Estimates from a network trained on simulations for materials that may not exist (not simulated directly):

Q: What does ML-HSE06 + SOC give for MgS0.4375Se0.4375Te0.125/InAs0.375P0.625 on InAs0.25P0.75(001) (remark: this method failed a lab check)?
A: The band offset VBM(MgS0.4375Se0.4375Te0.125) − VBM(InAs0.375P0.625) is -1.2 eV.

Task: estimate the ML-HSE06 + SOC result for a GaAs0.875Sb0.125/Si heterostructure, (001) orientation, at the in-plane lattice constant of InP (remark: this method failed a lab check).
Answer: band offset VBM(GaAs0.875Sb0.125) − VBM(Si) 0.2 eV